ML-r2SCAN with HSE06 band edges predicts that Ho replacing Bi in mullite-type Al4Bi2O9 (optimal growth conditions for forming the defect) (remark: further charges may be stable) has a formation energy (EF = Eg/2) of 1.10 eV. ML-r2SCAN+rVV10 predicts that C8H10KNO6S in P-1, no. 2 has a predicted energy gap of 3.01 eV. ML-r2SCAN+rVV10 gives GaCe2ScN in P4/mmm, no. 123 a ΔEf of -1.06 eV/atom. ML-DFT-HSE06 gives SnHf2CaS6 in Pmc21, no. 26 a predicted energy gap of 1.59 eV. ML-r2SCAN+rVV10 predicts that the ML GeSe/Ti3C2Cl2 interface has a work of adhesion W_adh for rigid separation of 0.27 J/m2. ML-DFT-r2SCAN predicts that WTi2B2 in P42/nmc, no. 137 has a predicted energy gap of 0.00 eV. ML-DFT-r2SCAN gives RbGaGe2O6 in C2/c (remark: without LO-TO splitting) a highest-frequency Γ mode without LO–TO splitting of 922 1/cm. an ML model of a dielectric-dependent hybrid + spin-orbit coupling predicts that β-Al0.5In0.25Ga1.25O3/β-Al0.5In0.5GaO3, pseudomorphic on β-Al0.5Ga1.5O3(010) (remark: this method failed a lab check) has a valence-band edge of β-Al0.5In0.25Ga1.25O3 above that of β-Al0.5In0.5GaO3 of -0.13 eV. ML-DFT-r2SCAN gives Ba3Al18CrCo8 in P-6m2 a Drude plasma frequency of 2.43 eV. ML-r2SCAN+rVV10 predicts that amorphous Sb46Zn37Ge17 oxide (remark: a learned potential made the glass) has a volumetric mass density of 5.68 g/cc. ML-r2SCAN with HSE06 band edges predicts that Re on the O site in beta-thallous perrhenate (remark: further charges may be stable) has a trap level Et − Ev (0/-) of 3.00 eV. ML-DFT-r2SCAN predicts that the Y3CsO5 (100) surface in Pnma, no. 62 (from the bulk band edges) has an IP of 3.71 eV. ML-DFT-r2SCAN predicts that the Ta2Mg2O7 (110) surface in C2/m, no. 12 has a surface energy γ of 0.87 J/m2. ML-DFT-r2SCAN predicts that lutetium dititanate (Lu2Ti2O7) in P21, no. 4 has a shear elastic modulus of 85 GPa. ML-r2SCAN+rVV10 predicts that NaScO2(0001) [R-3m] deposited on SrMg2As2(0001) [P-3m1] (remark: this method failed a lab check) has a work of separation W_sep of 0.84 J/m2. ML-r2SCAN+rVV10 gives BaF2(110) [Fm-3m] deposited on Si(111) [Fd-3m] (remark: this method failed a lab check) a work of separation W_sep of 0.81 J/m2.